README: all listed values are machine-learned estimates of what the stated method would give and should not be cited as calculations or measurements. Some random noise has been added.

Within the ML-r2SCAN meta-GGA approximation, the minimum segregation energy (interface minus semiconductor interior, at the most favourable site) for Bi on a host lattice site at the Si (110) face beneath a layer of Sc3In (remark: an idealized interface) takes the value about -1.3 eV.
The ML-r2SCAN meta-GGA result for the segregation energy (energy change on moving the dopant from inside the semiconductor to its most stable interface site) of one O atom in an interstitial position in the interfacial region of Pt2Ge/Ge (001) (remark: an idealized interface) is -0.6 eV.
Entry for the complex formed by a Mn interstitial defect and an O vacancy in anatase titanium dioxide: ML-HSE06 hybrid DFT complex binding energy (> 0 is attractive) for neutral defects = 0.2 eV.
The ML-r²SCAN+rVV10 functional places the work of separation after relaxation for V (110) deposited over 7.8 atoms of F per square nanometre on PbF2 (111) (remark: this method failed a lab check: a work of adhesion's change between two substrates) at 1.6 J/m².
Based on ML-r2SCAN meta-GGA, the relaxed work of separation (impurity left on the energetically preferred surface) for Ni (111) deposited over Cl at 0.12 monolayer coverage on Y2SiO5 (-111) (remark: not checked against measurements) is estimated at 0.9 J/m².
Within ML-r2SCAN meta-GGA, the segregation energy (best interface site versus semiconductor bulk, negative values favour pile-up) for the Al interstitial sitting between the Ti (hcp) film and the Ge (110) surface (remark: an idealized interface) comes to -2.79 eV.
